formula & theory & remark & static relative permittivity ε$_{r}$ \\
\hline
amorphous In$_{29.8}$Ga$_{5.5}$Hf$_{3.9}$O$_{60.8}$ & ML-r²SCAN & a learned potential made the glass & 16.2 \\
amorphous Si$_{17.2}$Sc$_{10.6}$Al$_{8.8}$O$_{63.4}$ & ML-r²SCAN & a learned potential made the glass & 8.0 \\